Values estimated by a neural network for known or invented materials (not simulated directly)

Task: estimate the ML-r2SCAN meta-GGA result for hexagonal Pt5Sn (P-62c).
Answer: C13 181 GPa

Q: What does ML-r2SCAN meta-GGA give for monoclinic barium disilicate (BaSi2O5) (C2)?
A: The largest longitudinal piezoelectric stress constant is 0.5 C/m2.

Q: What does ML-r2SCAN+U and HSE06 give for triclinic Mn2GeO3 (P-1)?
A: The ionic permittivity is 8.

Q: What does ML-r2SCAN and r2SCAN+rVV10 give for monoclinic Cs2Sn3Cl8 (C2/m)?
A: The birefringence is 0.10.

Q: What does ML-r2SCAN meta-GGA give for tetragonal CsGd2Ir8Ge4As4 (P4/mmm)?
A: The atomization energy per atom is 5.5 eV/atom.

Task: estimate the ML-r2SCAN+rVV10 result for Ni2Sb2Se5 (P21/m).
Answer: FM stabilisation energy against the most favourable competing order -37 meV per magnetic atom

Task: estimate the ML-r2SCAN+rVV10 result for monoclinic Ba3Ni2Sb4 (C2/m).
Answer: smallest eigenvalue of the unscreened plasma frequency tensor 1.1 eV

Task: estimate the ML-r2SCAN meta-GGA result for monoclinic Ca3U2WO12 (Cc).
Answer: elastic modulus 122 GPa

Q: What does ML-r2SCAN meta-GGA give for tetragonal CaY2Pt2 (P4/mbm)?
A: The C12 is 78 GPa.

Task: estimate the ML-r2SCAN meta-GGA result for the (11-20) surface of HoGaO3 (P63cm).
Answer: occupied surface-state energy relative to the VBM 0.32 eV

Task: estimate the ML-r2SCAN shifted to the HSE06 gap result for Na2SrGeSe4 (R3c).
Answer: limiting efficiency of a 0.5-micrometre-thick solar cell based on the direct absorption spectrum 4 %

Task: estimate the ML-r2SCAN meta-GGA result for orthorhombic LaAgMgS3 (Cmcm).
Answer: atomization energy per atom 4.4 eV/atom

Q: What does ML-r2SCAN meta-GGA give for LiCeTi2N4 (Cmcm)?
A: The largest sphere-integrated spin magnetisation is 0.6 μ_B.

Task: estimate the ML-r2SCAN meta-GGA result for monoclinic CrNb2Se6 (C2/m).
Answer: FM stabilisation energy against the most favourable competing order -2 meV per magnetic atom

Q: What does ML-r2SCAN+U give for rhombohedral Ra3NiO4 (R-3c)?
A: The d ln M/d ln V is 0.1.

Task: estimate the ML-r2SCAN+U result for orthorhombic Ta12GdGa20 (I222).
Answer: first-moment Debye temperature 300 K